Surrogate-model predictions

* zinc-blende GaAs [F-43m], antisite Ga on the As sublattice next to a Zr atom occupying a Ga lattice site: ML-DFT-HSE06 Eb for Fermi energy at the conduction band edge (energy cost of separating the pair) 0.92 eV
* monoclinic InGaZnO4 [P2/m], N atom occupying an O lattice site next to a Re atom occupying an In lattice site, an ordered alloy: surrogate DFT-HSE06 Eb for (N_O–Re_In)^{+} formed from N_O^{-} + Re_In^{2+} (energy cost of separating the pair) 1.23 eV
* zinc-blende AlAs, As vacancy next to F in an interstitial position: surrogate DFT-HSE06 Eb for (V_As–F_i)^{0} formed from V_As^{+} + F_i^{-} (energy cost of separating the pair) 1.78 eV
* HfZrO4 [Pc], Cu on Zr's site next to Ti on Zr's site, an ordered alloy: ML-predicted DFT-HSE06 (remark: shallow levels aren't counted) (+/0) donor level above the valence band 0.64 eV
* hexagonal La2O3 [P-3m1], Cl on O's site next to a vacancy of O: ML-DFT-HSE06 Eb for Fermi energy at the conduction band edge (energy cost of separating the pair) 0.39 eV
* wurtzite GaN [P63mc], interstitial Cu next to interstitial Li: ML-estimated DFT-HSE06 Eb for (Cu_i–Li_i)^{0} formed from Cu_i^{-} + Li_i^{+} (energy cost of separating the pair) 1 eV
* zinc-blende SiC, Au atom occupying a C lattice site next to a P atom occupying a C lattice site: ML-predicted DFT-HSE06 Eb for (Au_C–P_C)^{0} formed from Au_C^{-} + P_C^{+} (energy cost of separating the pair) 0.54 eV
* C [Fd-3m], Be on C's site next to interstitial Cr: ML-DFT-HSE06 (remark: shallow levels aren't counted) (0/-) acceptor level above the valence band 3.62 eV
* antiferrodistortive SrTiO3, Al atom occupying a Ti lattice site next to C in an interstitial position: estimated DFT-HSE06 (remark: shallow levels aren't counted) (0/-) acceptor level above the valence band 2.97 eV
* CuAu-I ordered InGaAs2 [P-4m2], Ba atom occupying an In lattice site next to a Si atom occupying a Ga lattice site, an ordered alloy: ML-predicted DFT-HSE06 Eb for (Ba_In–Si_Ga)^{0} formed from Ba_In^{-} + Si_Ga^{+} (energy cost of separating the pair) 0.42 eV
* orthorhombic HfO2 [Pca21], As atom occupying an O lattice site next to an Y atom occupying a Hf lattice site: estimated DFT-HSE06 Eb for Fermi level at the host's own trapped hole's level (energy cost of separating the pair) 1.1 eV
* In2O3 [Ia-3], Mo migration by the interstitial mechanism, bixbyite, charge +4: ML-estimated DFT-HSE06 migration barrier 1.63 eV
* monoclinic ZrO2 [P21/c], As atom occupying an O lattice site next to a Ti atom occupying a Zr lattice site: surrogate DFT-HSE06 (remark: shallow levels aren't counted) (5+/3+) transition level above the valence band 1.76 eV
* cubic Sc2O3, C atom occupying a Sc lattice site next to H in an interstitial position: surrogate DFT-HSE06 (remark: shallow levels aren't counted) (2+/0) transition level above the valence band 2.92 eV
* zinc-blende InP [F-43m], Cl atom occupying a P lattice site next to a F atom occupying a P lattice site: surrogate DFT-HSE06 (remark: shallow levels aren't counted) (2+/+) double donor level above the valence band 1.04 eV
* alpha-quartz GeO2, Al atom occupying a Ge lattice site next to a Ti atom occupying a Ge lattice site: ML-predicted DFT-HSE06 (remark: shallow levels aren't counted) (0/-) acceptor level above the valence band 1.7 eV
* zinc-blende ZnSe [F-43m], La on Zn's site next to interstitial Mn: ML-predicted DFT-HSE06 (remark: shallow levels aren't counted) (+/0) donor level below the conduction band 0.4 eV
* beta-Si3N4, Si vacancy next to Be in an interstitial position: estimated DFT-HSE06 Eb for (V_Si–Be_i)^{0} formed from V_Si^{2-} + Be_i^{2+} (energy cost of separating the pair) 5.02 eV
* zinc-blende SiGe [F-43m], P on Ge's site next to interstitial Cr, an ordered alloy: ML-DFT-HSE06 Eb for Fermi energy at the conduction band edge (energy cost of separating the pair) 0.4 eV
* cubic ZnTe [F-43m], S_i migration, zinc-blende, 2+ charge state: ML-DFT-r2SCAN migration barrier 0.76 eV
* rutile SnO2 [P42/mnm], As atom occupying an O lattice site next to a Si atom occupying a Sn lattice site: ML-predicted DFT-HSE06 (remark: shallow levels aren't counted) (3+/+) transition level above the valence band 1.7 eV
* beta-Ga2O3 [C2/m], Hf atom occupying a Ga lattice site next to a Hf atom occupying a Ga lattice site: surrogate DFT-HSE06 Eb for neutral defects (energy cost of separating the pair) -0.32 eV
* wurtzite BeO [P63mc], Zn on Be's site next to interstitial H: ML-DFT-HSE06 Eb for neutral defects (energy cost of separating the pair) 0.29 eV
* wurtzite AlN [P63mc], As on N's site next to Zn on Al's site: surrogate DFT-HSE06 (remark: shallow levels aren't counted) (2+/+) double donor level above the valence band 1.08 eV